Estimates, from a fitted model

At ambient conditions the ML-estimated electrical resistivity of GeZr2C is 36.6 μΩ cm.